Learned estimates of DFT results for real and hypothetical materials (not first-principles results).

With ML-r2SCAN, we obtain for ZrNb6PdO16 [P-1] a mh of 5.3 m₀. Calculations on K2PdSe6S2O26 [C2/c] with ML-r²SCAN+U yield a mh of 19.3 m₀. With ML-r²SCAN+rVV10, we obtain for C6H5ClIN [P212121] a mh of 5.5 m₀. With ML-r2SCAN, we obtain for Cs3Na21BiB7Se24 [P-1] a mh of 7.8 m₀. Calculations on Ga2Se2BrCl2F2 [P-1] with ML-r²SCAN+rVV10 yield a mh of 2.02 m₀. With ML-r²SCAN+rVV10, we obtain for La3AuSnS7 [P-1] a mh of 1.48 m₀. With ML-r²SCAN+U, we obtain for KVB2O7 [P21/c] a mh of 13.7 m₀. Calculations on Gd2WO6 [P21212] with ML-r²SCAN+rVV10, without spin-orbit coupling, averaged at 300 K, over all directions yield a direction-averaged hole mass of 9.5 m₀. Calculations on Mo2OCl8 [C2/m] with ML-r²SCAN+rVV10 yield a mh of 3.9 m₀. Calculations on LiNSeS2 [C2/m] with ML-r2SCAN yield a mh of 0.86 m₀. Calculations on Cs2KRb2Cu3Si6P6 [R-3m] with ML-r²SCAN+rVV10 yield a mh of 0.60 m₀. With an ML model of a calculation of effective masses (r²SCAN on HSE06's structure, without spin-orbit coupling), we obtain for Th(CN2)2 [Pbcn] a direction-averaged hole mass of 1.46 m₀.